Crystal	Space group	System	Method	Remark	Result
orthorhombic Gd2LuTiO5N	Cmc21, no. 36	neutral gadolinium vacancy, Gd-rich	ML-DFT (r2SCAN)	-	formation energy E_f 11.09 eV
monoclinic CaMnP4O12	C2/c, no. 15	-	ML-r2SCAN+U+rVV10	-	incompressibility 49.3 GPa
interface of GaAs with GaAs0.25Sb0.75, coherently strained to (001)-oriented GaSb	-	-	ML-HSE06 + spin-orbit coupling	this method failed a lab check	barrier height for electrons going from GaAs to GaAs0.25Sb0.75 0.44 eV
interface of β-Al0.25In0.5Ga1.25O3 with β-Al0.75Ga1.25O3, coherently strained to (001)-oriented β-Al0.5Ga1.5O3	-	-	an ML model of a dielectric-dependent hybrid + spin-orbit coupling	this method failed a lab check	barrier height for electrons going from β-Al0.25In0.5Ga1.25O3 to β-Al0.75Ga1.25O3 0.91 eV
non-crystalline Al-Ge-O (cation ratio Al:Ge = 63:37)	-	-	ML-r2SCAN+rVV10	a learned potential made the glass	Young's modulus 124 GPa
tetragonal Si4Sb3O	I-42m, no. 121	-	ML-PBEsol + spin-orbit coupling	-	bulk resistivity at room temperature 50 μΩ·cm
SrFe2Ga3	R-3m	(10-14) surface	ML-DFT (r2SCAN)	-	work function Φ 3.35 eV
crystalline Ti3HfC4 on amorphous Al2O3	-	-	ML-DFT (r2SCAN)	a learned potential made the glass	work of adhesion Wad for rigid separation 1.43 J/m²